Surrogate-model predictions for real and hypothetical materials (not simulated directly):

Formula & Method & Remark & Unrelaxed W_sep [J/m2] \\
\hline
GaZr on amorphous SiO2 & ML-r²SCAN & a learned potential made the glass & 1.08 \\
crystalline MoCr/Al2O3 interface, with 2 interfacial O atoms per nm² & ML-r²SCAN & a learned potential made the glass & 2.08 \\
TaPd/Al2O3 interface, with 7 interfacial O atoms per nm² & ML-r²SCAN & a learned potential made the glass & 2.32 \\
crystalline V3YN4/Al2O3 interface & ML-r²SCAN & a learned potential made the glass & 1.49 \\
crystalline AlV/Al2O3 interface, with 7 interfacial O atoms per nm² & ML-r²SCAN & a learned potential made the glass & 1.86 \\
Nb3W/ZrO2 interface & ML-r²SCAN & a learned potential made the glass & 3.39 \\
crystalline Mo3NbC4/Al2O3 interface & ML-r²SCAN & a learned potential made the glass & 0.90 \\
Sc3Ti/Al2O3 interface, with 4.5 interfacial O atoms per nm² & ML-r²SCAN & a learned potential made the glass & 3.43 \\
crystalline PtNbRu2 on amorphous HfO2 with 4.5 O/nm² between them & ML-r²SCAN & a learned potential made the glass & 3.17 \\
CrIr/Al2O3 interface, with 4.5 interfacial O atoms per nm² & ML-r²SCAN & a learned potential made the glass & 2.03 \\
Bi3Hf on amorphous ZrO2 with 2 O/nm² between them & ML-r²SCAN & a learned potential made the glass & 2.30 \\
TaSi/HfO2 interface, with 4.5 interfacial O atoms per nm² & ML-r²SCAN & a learned potential made the glass & 3.18 \\
crystalline HfAlN2/ZrO2 interface & ML-r²SCAN & a learned potential made the glass & 3.55 \\
crystalline AlMoC2/HfO2 interface, with 7 interfacial O atoms per nm² & ML-r²SCAN & a learned potential made the glass & 3.18 \\
crystalline Ta3ZrN4/Al2O3 interface, with 4.5 interfacial O atoms per nm² & ML-r²SCAN & a learned potential made the glass & 4.15 \\
crystalline Y/ZrO2 interface & ML-r²SCAN & a learned potential made the glass & 5.00 \\